# Neural-network predictions

According to ML-r2SCAN+rVV10, FeB-structured TiB(101) covered by Cd(0001) (remark: this method failed a lab check) has a work of separation W_sep of 1.98 J/m².